Calculated results with some random noise added

A-type lanthanum sesquioxide, O_i | approximate DFT-HSE06 (remark: the host may rearrange around O_i(+2)) | (+2/0) level relative to the valence band maximum: 0.51 eV
monoclinic hafnium(IV) oxide, N_O–Sn_Hf complex | approximate DFT-HSE06 (remark: the host may rearrange around N_O–Sn_Hf(+5)) | (+5/+4) level relative to the valence band maximum: 0.02 eV
β-gallium sesquioxide in C2/m, S_O–Ga_i complex | approximate DFT-HSE06 (remark: S_O–Ga_i(+7) may not be converged; S_O–Ga_i(+5) may not be converged) | (+7/+5) level relative to the valence band maximum: 0.31 eV
sapphire (aluminum(III) oxide), C_O–Ti_Al complex | approximate DFT-HSE06 | (+3/+1) level relative to the valence band maximum: 2.6 eV
Cu2O in Pn-3m, vacancy of O next to a vacancy of O | approximate DFT-HSE06 | (0/-1) level relative to the valence band maximum: 2.15 eV